Calculated results with some random noise added

We ran approximate HSE06 on a scandium-on-hafnium substitution complexed with an interstitial copper atom (Sc<sub>Hf</sub>–Cu<sub>i</sub>) in monoclinic HfO<sub>2</sub> and found that its binding energy of the complex for Sc<sub>Hf</sub><sup>1-</sup> + Cu<sub>i</sub><sup>1+</sup> ⇌ (Sc<sub>Hf</sub>-Cu<sub>i</sub>)<sup>0</sup> (energy cost of separating the pair) is 0.59 eV.
We ran approximate HSE06 on hydrogen diffusing interstitially in bulk 2H-WSe<sub>2</sub> in P6<sub>3</sub>/mmc, #194 (1+ charge state) and found that its 2D migration barrier in the (0 0 1) plane is 0.78 eV.